Mo16Mn9Ti8Ta3 [R-3m] | ML-r2SCAN meta-GGA | ħω_p: 2.4 eV
PtZr5Sb3 [P6_3/mcm], (10-12) facet | an ML model of the study of adsorption in HSE06 (starting from r2SCAN's structures) | H adsorption energy (HSE06): -1.2 eV
monolayer arsenene on VTe2 | ML-r2SCAN+rVV10 with HSE06 band edges (remark: this method failed a lab check) | Schottky barrier to the conduction band: 1.2 eV
Bi2UO6 [Aea2], Bi and U on each other's sites, charge: 0 | ML-r2SCAN meta-GGA | formation energy of a close antisite pair: 1.6 eV
FeZr on amorphous HfSiO4 | ML-r2SCAN meta-GGA (remark: a learned potential made the glass; this method failed a lab check) | WF_eff: 3.9 eV
Ca2Ni12Ge7 [P-6] | ML-r2SCAN meta-GGA | estimated VBM–CBM gap: 0.0 eV
GaAg3Sc4 [P4/mmm] | ML-r2SCAN meta-GGA | formation energy per atom: -0.4 eV per atom
single-layer WS2 contacted by Ni (100) | ML-r2SCAN+rVV10 with HSE06 band edges (remark: this method failed a lab check) | Schottky barrier to the conduction band: 0.9 eV
β-Al1.5In0.25Ga0.25O3–β-AlIn0.5Ga0.5O3 heterointerface grown on β-AlIn0.5Ga0.5O3(−201) | an ML model of a dielectric-dependent hybrid with spin–orbit coupling (remark: this method failed a lab check) | VBO (β-Al1.5In0.25Ga0.25O3 − β-AlIn0.5Ga0.5O3): -0.4 eV
BaTiO3/CaHf0.25Sn0.75O3 on LSAT(001) | an ML model of a dielectric-dependent hybrid with spin–orbit coupling (remark: this method failed a lab check) | CBO (CaHf0.25Sn0.75O3 − BaTiO3): 1.7 eV
ordered BeCd4Te1.25Se3.75 [Immm], (114) facet, from the bulk band edges | ML-r2SCAN meta-GGA | ionization potential: 5.6 eV
CrSr2NO6 [P2_1/c], (101) facet, from the bulk band edges | ML-HSE06 hybrid DFT | ionization potential: 5.6 eV